Compound; Space group; Theory; Result
copper tantalum selenide (110)/copper zinc germanium selenide (001) heterojunction; -; ML-r²SCAN+rVV10 with HSE06 band edges; ΔE_v (film relative to the substrate) -0.3 eV
Al3GaN4; Cm; ML-r²SCAN+rVV10; modulus of elasticity in shear 127 GPa